Output of a DFT surrogate for real and hypothetical materials (not calculations):

According to ML-r2SCAN+U and HSE06, Ba2CoO3Cl [P21/m] has an ε_∞ of 4.06.
According to ML-r²SCAN, Y6BaSi2S14 [P3, trigonal] has an ε_∞ of 6.24.
At the ML-r2SCAN+U and HSE06 level, ZrPaCr2AuS2O14 [C2/m, monoclinic] shows an ε_∞ of 3.56.
At the ML-HSE level, AuGaTe2 [I-42m, tetragonal] shows an ε_∞ of 8.9.
According to ML-r2SCANh, NaCaHCl2 [P4/nmm, tetragonal] has an ε_∞ of 2.75.
According to ML-r²SCAN, GaAlSnO5 [Amm2, orthorhombic] has an ε_∞ of 3.46.
According to ML-r²SCAN, MgBe3O4 [I-42m, tetragonal] has a r2SCAN electronic dielectric constant of 2.94.
At the ML-HSE level, CdSO4·H2O [P2_1/c, monoclinic] shows an ε_∞ of 2.61.
At the ML-HSE level, Bi25FeO39 [R3] shows an ε_∞ of 5.56.
At the ML-r²SCAN level, Fr2U2Hg5Te8S [P3m1, trigonal] shows a r2SCAN electronic dielectric constant of 8.8.
According to ML-HSE, RbLaCu3W9O26 [P2_1, monoclinic] has an ε_∞ of 6.28.
At the ML-r2SCAN and r2SCAN+rVV10 level, Rb2(SeH)I [R3m, rhombohedral] shows an ε_∞ of 2.76.